Estimated by a model fitted to DFT

ML-predicted hybrid DFT (HSE06) predicts that a defect pair of the H interstitial and a B atom occupying an Al lattice site (H_i–B_Al) in alpha-aluminum oxide (remark: shallow levels aren't counted) has a charge-state transition level (+/-) referenced to the VBM of 5.24 eV.